Estimates for ideal, clean interfaces

When Ni(111) on LiYF4(101) (scheelite structure) is calculated with estimated r2SCAN+rVV10 (remark: this method failed a lab check: a work of adhesion's change between two substrates), the work of separation W_sep is 0.54 J m-2.
When the ScNi2(100)/Mo3Si(100) interface is calculated with estimated r2SCAN+rVV10, the work of separation W_sep is 5.08 J m-2.
When the B2O3(01-11)/ZnTe(110) interface is calculated with estimated r2SCAN+rVV10, the work of separation W_sep is 0.21 J m-2.
When the Nb2Se(100)/PtGe2(110) interface is calculated with estimated r2SCAN+rVV10, the work of separation W_sep is 1.57 J m-2.
We ran estimated r2SCAN+rVV10 on the NbSb2(20-1)/Gd3GaO6(110) interface (remark: this method failed a lab check: work of separation) and found that its work of separation W_sep is 0.56 J m-2.
When the WC(10-10)/tetragonal GeO2(100) interface is calculated with estimated r2SCAN+rVV10 (remark: this method failed a lab check: work of separation), the work of separation W_sep is 1.33 J m-2.
We ran estimated r2SCAN+rVV10 on the ScNi2(100)/SrTe(100) interface (remark: this method failed a lab check: work of separation) and found that its work of separation W_sep is 1.43 J m-2.
When Im-3m Ra(100) on Pm-3m HfRu(110) is calculated with estimated r2SCAN+rVV10, the work of separation W_sep is 1.51 J m-2.